Estimates for ideal, clean interfaces

Compound  Method  Remark  Result
HfO2(100) [Pca2_1] on cubic Cs2PtCl6(100)  estimated r2SCAN+rVV10  -  work of separation (WoS) 0.28 J/m²
orthorhombic Cr3C(010) on orthorhombic GdGaO3(110)  estimated r2SCAN+rVV10  this method failed a lab check: work of separation  work of separation (WoS) 3.37 J/m²
hexagonal NdGa2(10-11) on orthorhombic LaYO3(100)  estimated r2SCAN+rVV10  this method failed a lab check: work of separation  work of separation (WoS) 1.53 J/m²
I4/mmm NbGa3(112) on R3m NiS(11-20)  estimated r2SCAN+rVV10  -  work of separation (WoS) 1.97 J/m²
Cmc21 Bi2SiO5(110) on P21/c Sr2B2O5(001)  estimated r2SCAN+rVV10  -  work of separation (WoS) 1.51 J/m²
tetragonal AlInP2(001) [zincblende (100)] on cubic ZnAl2O4(100)  estimated r2SCAN+rVV10  -  work of separation (WoS) 1.88 J/m²
tetragonal ZnF2(100) on tetragonal PdS(001)  estimated r2SCAN+rVV10  -  work of separation (WoS) 0.46 J/m²
monoclinic Ni3Sn4(100) on TaN(10-10) [P-62m]  estimated r2SCAN+rVV10  -  work of separation (WoS) 3.86 J/m²
cubic TiRu(100) on hexagonal Mg(0001)  estimated r2SCAN+rVV10  -  work of separation (WoS) 3.35 J/m²
hexagonal La(0001) on orthorhombic Ca2Si(100)  estimated r2SCAN+rVV10  this method failed a lab check: work of separation  work of separation (WoS) 1.19 J/m²
tetragonal NbP(001) on orthorhombic Pt2Ge3(001)  estimated r2SCAN+rVV10  -  work of separation (WoS) 3.57 J/m²
Cu3Au(111) on BaWO4(001) (scheelite structure)  estimated r2SCAN+rVV10  this method failed a lab check: a work of adhesion's change between two substrates  interfacial cleavage energy 0.58 J/m²
Fd-3m LuRh2(111) on Fd-3m Fe3O4(111)  estimated r2SCAN+rVV10  -  work of separation (WoS) 3.27 J/m²
P4/mbm Hf3Ge2(111) on Pmmn Cu3Ge(001)  estimated r2SCAN+rVV10  -  work of separation (WoS) 3.21 J/m²
cubic Mg2Si(110) on cubic SrTiO3(110)  estimated r2SCAN+rVV10  -  work of separation (WoS) 1.51 J/m²
tetragonal TaAs(103) on orthorhombic GeAsSe(001)  estimated r2SCAN+rVV10  this method failed a lab check: work of separation  work of separation (WoS) 0.33 J/m²